Estimates, from a fitted model

# ML-estimated C_44 [GPa]; ML-estimated θ_D [kelvin]; ML-estimated melting point T_m [K]
Cr0.01Mn2.79Ga is 69 385 1300
Mg2S9Zn7 is 27 343 1700
Mo3Sb4.72Te2.28 is 74 280 1500
Cr0.18Pt0.82 is 110 275 1800
Fe0.9Mn0.1 is 120 437 1600
Mg0.8Nb0.2O3Pb is 62 370 1400
Ca0.92Sr0.08CuO2 is 39 467 1600
Al3Ga is 26 361 680
MnNb is 79 433 2100
NbV3Rh3 is 80 389 1700
Be2GeS4 is 41 449 1500
Sb0.5W0.5 is 79 294 1800
Ni0.3Mn0.7 is 100 413 1400
tetragonal Rb4W2Cl10O (I4/mmm) is 9 158 760
BAu3 is 28 165 1000
Cd2Si is 33 273 850